formula	symmetry	system	theory	remark	result
olivine-type Mg<sub>2</sub>GeSe<sub>4</sub>	-	Ge-site vacancy	ML-DFT-HSE06	further charges may be stable	transition level above valence band (+1/0) 1.23 eV
Mg<sub>6</sub>ZnAlAsTe<sub>7</sub>	Pmn2<sub>1</sub>, no. 31	-	ML-HSE06 with spin-orbit coupling where it matters, averaged at 300 K, over all directions	-	mean hole mass in HSE06 0.84 mₑ
GaSb/In<sub>0.5625</sub>Al<sub>0.4375</sub>As heterojunction on a (001) InP substrate	-	-	ML-HSE06 + spin-orbit coupling	this method failed a lab check	electron barrier from the first layer into the second -0.46 eV
CsTlIn2S4	I422	temperature: 300	ML-r²SCAN+rVV10	-	mean lattice thermal conductivity with one isotope of each element at 300 K by the Boltzmann equation in r2SCAN 0.73 W/(m K)